Surrogate-model predictions

compound  space group  case  functional  result
HfO2  Pca21  Ag on Hf's site next to Sc on Hf's site  surrogate HSE  binding energy (> 0 is attractive) for (Ag_Hf–Sc_Hf)[-] from Ag_Hf[0] + Sc_Hf[-] 0.49 eV
diamond-cubic Ge  -  Ga_Ge-Ni_i complex  surrogate HSE  binding energy (> 0 is attractive) for neutral defects 0.39 eV
wurtzite AlN  P63mc  Na on Al's site next to Zn on Al's site  surrogate HSE  binding energy (> 0 is attractive) for (Na_Al–Zn_Al)[2-] from Na_Al[-] + Zn_Al[-] -0.13 eV
InGaZnO4  P2/m  Hf on Zn's site next to Zr on Ga's site, an ordered alloy  surrogate HSE  binding energy (> 0 is attractive) for neutral defects -0.4 eV
alpha-Al2O3  No. 167  Mg_Al-Na_i complex  ML-HSE  binding energy (> 0 is attractive) for (Mg_Al–Na_i)[2+] from Mg_Al[+] + Na_i[+] 0.01 eV
zinc-blende GaP  -  Be_Ga-Nb_Ga complex  ML-HSE  binding energy (> 0 is attractive) for (Be_Ga–Nb_Ga)[-] from Be_Ga[-] + Nb_Ga[0] 0.07 eV
cubic In2O3  -  F_O-Sc_In complex  surrogate HSE  binding energy (> 0 is attractive) for neutral defects 0.12 eV
Si-I  -  Zr_Si-O_i complex  ML-estimated HSE  binding energy (> 0 is attractive) for (Zr_Si–O_i)[0] from Zr_Si[0] + O_i[0] 0.38 eV
monoclinic ZrO2  No. 14  Ti_Zr-Fe_i complex  ML-predicted HSE  binding energy (> 0 is attractive) for (Ti_Zr–Fe_i)[2-] from Ti_Zr[-] + Fe_i[-] 0.4 eV
h-BN  P63/mmc  In on B's site next to P on B's site  ML-HSE  binding energy (> 0 is attractive) for (In_B–P_B)[0] from In_B[0] + P_B[0] 0.87 eV
quartz (SiO2)  No. 154  F_O-C_i complex  ML-HSE  binding energy (> 0 is attractive) for neutral defects 3.51 eV
cubic ZnS  -  Ga_S-Ge_Zn complex  ML-HSE  binding energy (> 0 is attractive) for neutral defects 1.31 eV
ordered Hf0.5Zr0.5O2  No. 7  C_O-N_i complex, chemically ordered alloy  ML-estimated HSE  binding energy (> 0 is attractive) for (C_O–N_i)[-] from C_O[0] + N_i[-] 1.83 eV
rutile TiO2  P42/mnm  Br on O's site next to interstitial C  estimated HSE  binding energy (> 0 is attractive) for EF = Ev + Eg/2 -0.11 eV
4H-SiC  No. 186  Zn_Si-Cl_i complex  ML-HSE  binding energy (> 0 is attractive) for neutral defects 4.1 eV
Si2N2O  Cmc21  Ag on Si's site next to B on Si's site  surrogate HSE  binding energy (> 0 is attractive) for (Ag_Si–B_Si)[2-] from Ag_Si[-] + B_Si[-] 0.27 eV
hexagonal GeO2  -  B_Ge-Ca_Ge complex  ML-predicted HSE  binding energy (> 0 is attractive) for (B_Ge–Ca_Ge)[+] from B_Ge[0] + Ca_Ge[+] 2.1 eV
cubic Y2O3  No. 206  Al_Y-Be_Y complex  estimated HSE  binding energy (> 0 is attractive) for neutral defects 0.64 eV
beta-Si3N4  P63/m  Hf on Si's site next to Zr on Si's site  estimated HSE  binding energy (> 0 is attractive) for p-type limit, EF = Ev 0.06 eV
sphalerite-type CdTe  -  C_Cd-F_i complex  ML-HSE  binding energy (> 0 is attractive) for n-type limit, EF = Ec 0.37 eV
zinc-blende GaAs  No. 216  Re_Ga-C_i complex  ML-predicted HSE  binding energy (> 0 is attractive) for n-type limit, EF = Ec 0.86 eV
cubic InP  No. 216  N_P-Ni_i complex  ML-HSE  binding energy (> 0 is attractive) for (N_P–Ni_i)[2+] from N_P[0] + Ni_i[2+] 0.08 eV
cubic diamond (C)  -  La_C-N_i complex  ML-predicted HSE  binding energy (> 0 is attractive) for (La_C–N_i)[+] from La_C[+] + N_i[0] 3.35 eV
wurtzite ZnO  No. 186  Se_O-Cl_i complex  surrogate HSE  binding energy (> 0 is attractive) for p-type limit, EF = Ev -0.32 eV